At the ML-DFT (r2SCAN) level, the Pt–Zn exchange defect in YPt₂Zn₅ (Immm, No. 71) (charge: 0) shows a close anti-site pair energy of 0.58 eV.
According to ML-DFT (r2SCAN), the Y–Cu exchange defect in YMg₃Cu (Cmmm, No. 65) (charge: 0) has a close anti-site pair energy of 2.27 eV.
According to ML-DFT (r2SCAN), the P–Rh exchange defect in Y₁₅Sc₄Ag₃P₆Rh₇ (P3m1, No. 156) (charge: 0) has a close anti-site pair energy of 0.64 eV.
According to ML-DFT (r2SCAN), the Sc–Ta exchange defect in ScTaO₄ (P2/c, No. 13) (charge: 0) has a close anti-site pair energy of 1.11 eV.